Estimates from a network trained on simulations for known or invented materials (not simulated directly)

With ML-r2SCAN meta-GGA, we obtain for Ir solute in Mo at 500 K a grain boundary segregation free energy of -1.30 eV.
With ML-r2SCAN meta-GGA, we obtain for Sr solute in Ti at 900 K a grain boundary segregation free energy of -0.46 eV.
With ML-r2SCAN meta-GGA, we obtain for Ti solute in Cu at 800 K a grain boundary segregation free energy of -0.42 eV.
With ML-r2SCAN meta-GGA, we obtain for Mg solute in Al at 700 K a grain boundary segregation free energy of -0.31 eV.
With ML-r2SCAN meta-GGA, we obtain for Be solute in Ta at 500 K a grain boundary segregation free energy of -1.78 eV.
Calculations on Rh solute in Ni at 500 K with ML-r2SCAN meta-GGA yield a grain boundary segregation free energy of -0.26 eV.
With ML-r2SCAN meta-GGA, we obtain for F solute in Pt at 400 K a grain boundary segregation free energy of -0.70 eV.
With ML-r2SCAN meta-GGA, we obtain for N solute in Co at 700 K a grain boundary segregation free energy of -0.61 eV.
With ML-r2SCAN meta-GGA, we obtain for Cd solute in Cu at 400 K a grain boundary segregation free energy of -0.52 eV.
With ML-r2SCAN meta-GGA, we obtain for B in W at 550 K a grain boundary segregation free energy of -3.41 eV.
With ML-r2SCAN meta-GGA, we obtain for Ti solute in Ni at 600 K a grain boundary segregation free energy of -0.40 eV.
Calculations on La solute in Ni at 600 K with ML-r2SCAN meta-GGA yield a grain boundary segregation free energy of -2.20 eV.